| compound | space group | system | theory | remark | result |
|---|---|---|---|---|---|
| V₁₂CrGe₃ | Pmmm | - | ML-r2SCAN meta-GGA | - | modulus of elasticity in shear 89 GPa |
| metallic rhodium (Rh) | - | single yttrium impurity atom | ML-r2SCAN meta-GGA | - | enthalpy of dissolution of the solute from its elemental form -1.12 eV |
| layered perovskite Na₂La₂Ti₃O₁₀ | - | - | ML-r2SCAN meta-GGA | - | effective hole mass 3.15 m_0 |
| largely disordered CaTi/a-SiO₂ stack | - | - | ML-r2SCAN meta-GGA | a learned potential made the glass; this method failed a lab check | effective work function (EWF) 2.97 eV |
| tetragonal aluminium sulphide | - | Hᵢ, in the growth environment that most promotes this defect | ML-r2SCAN with HSE06 band edges | further charges may be stable | E_form (EF at midgap) 1.16 eV |
| W₂Fe₂AsSb | I-42d | - | ML-r2SCAN+rVV10 | - | formation energy 0.18 eV per atom |
| copper(II) gallate (CuGa₂O₄) | I4₁/amd | (110) slab | ML-r2SCAN+U+rVV10 | - | surface energy σ 1.46 J/m^2 |
| Zn2Mn(PO4)2 | P21/c | (011) surface | ML-r2SCAN+U | - | surface energy σ 0.63 J/m^2 |
| SrRh₂ | P6₃/mmc | - | ML-PBEsol + spin-orbit coupling | - | resistivity ρ at 300 K 63 μΩ·cm |
| Sn₃O₂F₂ | P-1 | - | ML-HSE06 hybrid DFT | - | estimated electronic band gap 2.33 eV |
| Ta₃V/a-SiO₂ stack | - | - | ML-r2SCAN meta-GGA | a learned potential made the glass; this method failed a lab check | effective work function (EWF) 4.01 eV |
| tetragonal Fe₂B (211)/hexagonal Ti₂GaC (0001) | - | - | ML-r2SCAN+rVV10 | this method failed a lab check | work of separation 5.08 J/m^2 |
| Rb₃InV₂O₈ | P-3m1 | - | ML-r2SCAN meta-GGA | - | effective hole mass 4.4 m_0 |
| Ni₃TiSn₂(PO₄)₆ | R3 | - | ML-r2SCAN+U | - | estimated electronic band gap 2.50 eV |
| Sc12ZnSb4HN4 | I4/mmm | - | ML-r2SCAN meta-GGA | - | resistivity ρ at 300 K 63 μΩ·cm |
| CsSr₂Bi₄O₁₂ | P4/mmm | - | ML-r2SCAN+rVV10 | - | formation energy -1.63 eV per atom |
| 1L-antimonene on an Au (110) electrode | - | - | ML-r2SCAN+rVV10 | - | unrelaxed work of separation W_sep 1.13 J/m^2 |
| bilayer SiAs₂ | - | - | ML-r2SCAN+rVV10 | this method failed a lab check | work of separation 0.291 J/m^2 |
| Sr3Ga2Sb4 | C2/c | Ga vacancy, in the growth that favours it most | ML-r2SCAN with HSE06 band edges | further charges may be stable | E_form (EF at midgap) 1.01 eV |
| S7H11CuI2P2 | C2/m | - | ML-r2SCAN+rVV10 | - | effective mass of electrons 1.40 m_0 |
| amorphous indium barium tantalum oxide (Ba/(In+Ba+Ta) = 0.37, Ta/(In+Ba+Ta) = 0.19) | - | - | ML-r2SCAN+rVV10 | a learned potential made the glass | energy of formation -2.57 eV per atom |
| Sc₅Nb₃N₁₀ | C2/m | - | ML-r2SCAN meta-GGA | - | estimated electronic band gap 0.50 eV |
| CsFe(CN)2Br | I4/mmm | - | ML-r2SCAN and HSE06 | - | ε∞ 3.34 |
| La2NiRh2 | Cmce | (001) surface | ML-r2SCAN meta-GGA | - | surface energy σ 1.19 J/m^2 |